ML-DFT (r2SCAN) gives Br6 O18 Rb2 Ti1 (R-3, No. 148) a bulk modulus of 20.0 GPa.
ML-DFT (r2SCAN) gives Al3 Ca13 Hf1 Pt4 (P4/nmm, No. 129) a shear modulus G of 20.5 GPa.
ML-r²SCAN+rVV10 gives Be2 In2 Mg2 S4 Te3 (P6$_{3}$/mmc, No. 194) a shear modulus G of 22.6 GPa.
ML-r²SCAN+rVV10 gives Mo2 P2 Sb5 Sc2 Zr2 (Cmc2$_{1}$, No. 36) a ΔH$_{f}$ of -0.80 eV/atom.
ML-DFT (r2SCAN) predicts that LaVO4 (I-4) has a conduction-band effective mass of 3.1 mₑ.
ML-r²SCAN+rVV10 gives a Br1 Cl9 Cs1 In2 Li1 Sn1(4-1-32) slab (R-3, No. 148) (from the bulk band edges) an ionization potential (IP) of 6.74 eV.
ML-DFT (r2SCAN) predicts that Al3 La5 Mo5 Zr2 (I4/mcm, No. 140) has a ΔH$_{f}$ of -0.10 eV/atom.
ML-r²SCAN with HSE06 band edges predicts that CuGa2 on AlN(0001) (remark: this method failed a lab check) has a φ$_{Bn}$ of 2.54 eV.
ML-DFT (r2SCAN) gives Al2 Mg1 O10 Ti3 (Cm, No. 8) a ΔH$_{f}$ of -3.26 eV/atom.
ML-r²SCAN+D3 gives amorphous Ga22Ge10S68 (remark: a learned potential made the glass) a formation energy per atom (ΔE$_{f}$) of -0.42 eV/atom.
an ML model of a dielectric-dependent hybrid + spin-orbit coupling predicts that SrHf$_{0.5}$Sn$_{0.5}$O$_{3}$/SrSn$_{0.5}$Ti$_{0.5}$O$_{3}$ on KTaO$_{3}$(001) (remark: this method failed a lab check) has a ΔE$_{c}$ (SrSn$_{0.5}$Ti$_{0.5}$O$_{3}$ relative to SrHf$_{0.5}$Sn$_{0.5}$O$_{3}$) of -1.27 eV.
ML-r²SCAN+rVV10 predicts that S1 Sb3 Sc5 (P6$_{3}$/mcm, No. 193) has a shear modulus G of 56 GPa.
ML-DFT (r2SCAN) gives crystalline TaReC2 on amorphous ZrO2 (remark: a learned potential made the glass) a work of adhesion W$_{ad}$ for rigid separation of 1.97 J m⁻².
ML-r²SCAN+rVV10 gives a Bi4 P2 Te3(0001) slab (P-3m1, No. 164) an ionization potential (IP) of 5.34 eV.
ML-r²SCAN+rVV10 with HSE06 band edges gives vanadium incorporated on the Cd sublattice in Ag2 Cd1 S3 Se1 Sn1 (Cm, No. 8) (remark: further charges may be stable) a charge-state transition level (0/−) referenced to the VBM of 1.51 eV.
ML-DFT (r2SCAN) predicts that the neutral S vacancy in Ca1 Ge3 O15 Ra2 S2 (P2$_{1}$, No. 4) (S-rich limit) has a defect formation enthalpy ΔH$_{f}$ of 8.62 eV.